Formula & Space group & Method & Wavelength of the dip in reflectivity [nm] \\
\hline
SrTa$_{2}$Au & R3m & ML-r²SCAN & 535 \\
Ba$_{4}$LaInPt$_{5}$ & P$\bar{3}$1m & ML-r²SCAN & 528 \\
Sc$_{4}$Mg$_{3}$Zr & P4/mmm & ML-r²SCAN & 477 \\
Y$_{3}$In$_{2}$Zn$_{4}$ & C2/m & ML-r²SCAN & 457 \\
Mo$_{15}$Ir & Pm$\bar{3}$m & ML-r²SCAN & 434 \\
NbNiAl & Amm2 & ML-r²SCAN & 469 \\
Ag3InBr8 & R-3m & ML-r²SCAN+rVV10 & 575 \\
MoS$_{6}$Al & P4/mmm & ML-r²SCAN & 500 \\
Zr3CoGa9Si5 & Pmm2 & ML-r²SCAN & 478 \\
La$_{2}$MgZrCrGa$_{7}$ & Cmce & ML-r²SCAN & 521 \\
Y$_{3}$SnGe$_{3}$ & C2/m & ML-r²SCAN & 563 \\
MgIn6Ga8 & R-3 & ML-r²SCAN & 546 \\
Y$_{5}$InTe$_{4}$ & I4/m & ML-r²SCAN & 456 \\
CaAc$_{2}$ScTe$_{4}$ & P2/m & ML-r²SCAN+rVV10 & 581 \\
Ba$_{3}$YbCu$_{4}$N$_{4}$ & P$\bar{6}$2m & ML-r²SCAN & 552 \\
LiCuBe$_{6}$Al & P3m1 & ML-r²SCAN & 607 \\
Nb$_{7}$VGa$_{10}$ & Cmmm & ML-r²SCAN & 466 \\
PrTi$_{2}$In$_{4}$Rh & Pmn2$_{1}$ & ML-r²SCAN & 456 \\
Mg$_{4}$Os$_{7}$Ge$_{6}$ & Im$\bar{3}$m & ML-r²SCAN & 530 \\
ScTi$_{2}$B$_{2}$N$_{2}$ & Fmm2 & ML-r²SCAN & 524 \\
TiAlSi & Cmcm & ML-r²SCAN & 540 \\
Y3Ag4V4 & P4/mbm & ML-r²SCAN & 523 \\
LaCu$_{2}$ & I4$_{1}$/amd & ML-r²SCAN & 484 \\
Sc5Ti3Ag6Pt2Au & P-4m2 & ML-r²SCAN & 433 \\
MgAuSb & F-43m & ML-r²SCAN & 616 \\
Zr$_{8}$Ga$_{16}$Pd$_{9}$Pt$_{3}$ & Cmce & ML-r²SCAN & 464 \\
La$_{2}$Au$_{4}$GaSn & P$\bar{3}$m1 & ML-r²SCAN & 510 \\
CuBaZn$_{5}$ & P4/mmm & ML-r²SCAN & 580 \\
Sc$_{6}$Mg$_{5}$Pt & Immm & ML-r²SCAN & 433 \\
Pt$_{4}$PbGe$_{6}$P$_{6}$ & R$\bar{3}$ & ML-r²SCAN & 557 \\
Mg$_{8}$Sc$_{7}$Zn$_{28}$SiSb$_{4}$ & P4mm & ML-r²SCAN & 495 \\
Sc$_{6}$Rh$_{5}$Pd & Cmmm & ML-r²SCAN & 428 \\